ML-r2SCAN+rVV10 with HSE06 band edges gives a substitutional Sn impurity at the In site (SnIn) in InP (indium phosphide) in P6$_{3}$mc (remark: further charges may be stable) a (0/-) CTL above the VBM of 1.65 eV.
ML-HSE predicts that a substitutional Ge impurity at the P site (GeP) in MgP$_{2}$ in P4$_{3}$2$_{1}$2 (remark: further charges may be stable) has a (0/-) CTL above the VBM of 1.16 eV.
ML-HSE gives a substitutional K impurity at the Ba site (KBa) in Zn$_{2}$BaO$_{3}$ in Immm (remark: further charges may be stable) a (0/-) CTL above the VBM of 0.00 eV.
ML-DD-RSH-CAM predicts that a substitutional Cl impurity at the S site (ClS) in Cu$_{4}$KAsS$_{4}$ in P2$_{1}$ (remark: further charges may be stable) has a (0/-) CTL above the VBM of 1.75 eV.
ML-HSE gives a substitutional O impurity at the As site (OAs) in Mg$_{2}$Si$_{2}$As$_{3}$P in C2 (remark: further charges may be stable) a (0/-) CTL above the VBM of 1.13 eV.
ML-r2SCAN+rVV10 with HSE06 band edges predicts that Se vacancy in CaMnSe2 in P-4m2 (remark: further charges may be stable) has a (0/-) CTL above the VBM of 3.11 eV.
ML-HSE predicts that Be on B's site in BPS4 in P-42c (remark: further charges may be stable) has a (0/-) CTL above the VBM of 0.55 eV.
ML-HSE predicts that a Ga-on-La antisite (GaLa) in GaAuLa$_{2}$Se$_{5}$ in Cmc2$_{1}$ (remark: further charges may be stable) has a (0/-) CTL above the VBM of 1.10 eV.
ML-r2SCAN with HSE06 band edges gives a substitutional Cl impurity at the O site (ClO) in SnTh$_{2}$O$_{5}$ in P2$_{1}$/m (remark: further charges may be stable) a (0/-) CTL above the VBM of 2.68 eV.
ML-DD-RSH-CAM gives interstitial Ta in YTaO4 in C2/c (remark: further charges may be stable) a (0/-) CTL above the VBM of 5.52 eV.
ML-HSE gives a substitutional Sn impurity at the Sb site (SnSb) in Na$_{3}$SbO$_{3}$ in I$\bar{4}$3m (remark: further charges may be stable) a (0/-) CTL above the VBM of 1.87 eV.
ML-HSE gives Ag vacancy in AgAlSnS4 in P4322 (remark: further charges may be stable) a (0/-) CTL above the VBM of 0.20 eV.
ML-r2SCAN with HSE06 band edges predicts that a substitutional Al impurity at the Si site (Al$_\text{Si}$) in Ir$_{2}$VTaSi$_{2}$ in Pm (remark: further charges may be stable) has a (0/-) CTL above the VBM of 0.00 eV.
ML-HSE gives a substitutional P impurity at the S site (PS) in Ge$_{3}$IrRh$_{2}$SeS$_{2}$ in P$\bar{1}$ (remark: further charges may be stable) a (0/-) CTL above the VBM of 0.00 eV.
ML-r2SCAN with HSE06 band edges gives a substitutional vanadium impurity at the Zn site in Ga$_{3}$ZnON$_{3}$ in P1 (remark: further charges may be stable) a (0/-) CTL above the VBM of 2.98 eV.
ML-HSE predicts that Rb vacancy in Rb4Th2(As2Se6)3 in P-1 (remark: further charges may be stable) has a (0/-) CTL above the VBM of 0.29 eV.